A fitted model's guesses for materials that may not exist (not first-principles results).

formula	symmetry	system	method	remark	result
barium nickelate (BaNiO3)	P6_3/mmc	Al replacing Ni, in the growth limit that most favours this defect	ML-r2SCAN with HSE06 band edges	further charges may be stable	E<sub>form</sub> (E<sub>F</sub> at midgap) 1.0 eV
Gd<sub>3</sub>TaO<sub>7</sub>	Pnma, #62	fluorine substituting for oxygen (F<sub>O</sub>)	an ML model of the study of a defect (r2SCAN, against HSE06's band edges)	further charges may be stable	defect formation energy E<sub>f</sub> (E<sub>F</sub> at midgap, most favorable chemical potentials) -0.9 eV
ZrSiO4	I41/amd	Rh on Si's site, in the growth that favours it most	ML-r2SCAN with HSE06 band edges	further charges may be stable	E<sub>form</sub> (E<sub>F</sub> at midgap) 2.1 eV
Rb<sub>2</sub>K<sub>12</sub>Se<sub>7</sub>	P-6, #174	native potassium interstitial (K<sub>i</sub>), growth conditions most conducive to defect formation	ML-r2SCAN with HSE06 band edges	further charges may be stable	E<sub>form</sub> (E<sub>F</sub> at midgap) -0.5 eV
SrMg<sub>2</sub>O<sub>3</sub>	Immm, #71	hydrogen in an interstitial position (H<sub>i</sub>)	an ML model of the study of a defect (r2SCAN, against HSE06's band edges, with one trapped carrier's self-interaction removed)	further charges may be stable	defect formation energy E<sub>f</sub> (E<sub>F</sub> at midgap, most favorable chemical potentials) 1.3 eV
Tl2WO6	Aea2	V on W's site, in the growth that favours it most	ML-r2SCAN with HSE06 band edges	further charges may be stable	E<sub>form</sub> (E<sub>F</sub> at midgap) 1.5 eV
Ga2SbP	I-42d	interstitial H	an ML model of the study of a defect (r2SCAN+rVV10, against HSE06's band edges)	further charges may be stable	defect formation energy E<sub>f</sub> (E<sub>F</sub> at midgap, most favorable chemical potentials) 1.9 eV
HfTiO<sub>4</sub>	P2/c, #13	zirconium substituting for hafnium (Zr<sub>Hf</sub>), growth conditions most conducive to defect formation	ML-r2SCAN with HSE06 band edges	further charges may be stable	E<sub>form</sub> (E<sub>F</sub> at midgap) 0.3 eV